Read every value below as a machine-learned estimate of what the stated method would give, not as a calculation or measurement. Some random noise has been added.

Q: What is the estimated r²SCAN interfacial segregation energy (energy at the preferred interface site, taking the semiconductor interior as zero) for interstitial Li located at the Si (111)/Rh2Sn (relaxed from COD 1522864) boundary (remark: an idealized interface)? A: about -1.1 eV.
In the estimated HSE description of the defect in Si-I made by adding a single C interstitial to the Ga2V complex (remark: all defects neutral), the interstitial-to-cluster binding energy is 5.2 eV.
If estimated HSE is used for the Ag_i–W_Ge center in diamond-cubic Ge, the resulting binding energy (positive if they attract) (between neutral defects) is 1.2 eV.
[estimated HSE] The E$_{bind}$ (neutral pair from neutral constituents, positive = bound) for F on O's site next to Sc on Si's site in α-quartz SiO2 (P3221) is 6.8 eV.
Evaluating the binding energy (positive if they attract) (between neutral defects) for Al on Si's site next to Te on Si's site in diamond cubic Si (Fd-3m) with estimated HSE gives about 2.12 eV.
